- LaAlGe [P63/mmc], (10-14) surface: ML-RPBE RPBE-calculated oxygen adsorption energy ΔE_O* -2.12 eV
- Ag3 Ru1 [I4/mmm], (112) slab: ML-RPBE RPBE-calculated oxygen adsorption energy ΔE_O* 0.57 eV
- Ga1 Mg1 [Pm-3m], (110) slab: ML-RPBE RPBE-calculated nitrogen adsorption energy ΔE_N* 0.17 eV
- Al6 Ba1 Ir1 [P4/mmm], (101) slab: ML-RPBE ΔE_ads(CO) at the RPBE level -1.29 eV
- Cu6ZnGe [P4/mmm], (110) surface: ML-r2SCAN fluorine adsorption energy calculated with the r²SCAN functional -0.63 eV
- Ga3 La3 Th4 [P4bm], (110) slab: ML-RPBE RPBE-calculated hydrogen adsorption energy ΔE_H* -0.76 eV
- Co3 S8 Zn1 [P6_3/mmc], (10-11) slab: ML-RPBE RPBE-calculated oxygen adsorption energy ΔE_O* 1.18 eV
- Ir1 Mg1 Si2 [Cmcm], (021) slab: ML-RPBE RPBE-calculated carbon adsorption energy ΔE_C* 2.80 eV
- Ga1 Ni2 [P6_3/mmc], (11-20) slab: an ML model of the study of adsorption in HSE06 (starting from r²SCAN's structures) E_ads(F) from HSE06 -0.28 eV
- Mg2ScS3 [P-3m1], (10-11) surface: ML-RPBE RPBE-calculated carbon adsorption energy ΔE_C* 3.58 eV
- ZrTe2S [P-1], (001) surface: ML-BEEF-vdW, on RPBE's structures BEEF-vdW-computed energy of adsorption for OH 0.98 eV
- Al1 C1 Ti2 [P6_3/mmc], (0001) slab: ML-RPBE RPBE-calculated carbon adsorption energy ΔE_C* 1.28 eV